These calculated values have been blurred a little, so none is exact

When Zn on the Al site next to the Al vacancy in 2H-AlN is calculated with approximate HSE06 (remark: Zn_Al–v_Al can rearrange into a lower defect), the transition level below conduction band (-1/-2) is 3.75 eV. We ran approximate HSE06 on the nearest-neighbour configuration of substitutional Sn on the Ga site and the Ge_Ga substitutional defect in wurtzite GaN (remark: at or just beyond a band edge in HSE06) and found that its distance of the +2/0 level below the conduction band is 0.45 eV. We ran approximate HSE06 on substitutional Ta on the Hf site next to an extra H atom between lattice sites in Hf0.5Zr0.5O2 in hafnia's polar orthorhombic form, with Hf and Zr in alternate (001) planes and found that its ε(-1/-2) measured down from the conduction band edge is 0.78 eV. We ran approximate HSE06 on La on Hf's site next to interstitial H in HfO2 (Pca21) and found that its E_C − ε(0/-2) is 2.06 eV.